Estimates for ideal, clean interfaces

We ran estimated r2SCAN+rVV10 on CuPd(110) on ThO2(110) (fluorite structure) (remark: this method failed a lab check: a work of adhesion's change between two substrates) and found that its work of separation (WoS) is 1.4 J m⁻². We ran estimated r2SCAN+rVV10 on Pm-3n V3Si(110) on P6/mmm NbB2(10-11) and found that its work of interfacial separation is 4.3 J m⁻². When ZrSi2(001) grown on Zr3GeO8(101) is calculated with estimated r2SCAN+rVV10 (remark: this method failed a lab check: work of separation), the work of interfacial separation is 1.6 J m⁻². We ran estimated r2SCAN+rVV10 on Pd3Sn(100) grown on tetragonal PbTiO3(100) (remark: this method failed a lab check: work of separation) and found that its work of interfacial separation is 1.8 J m⁻².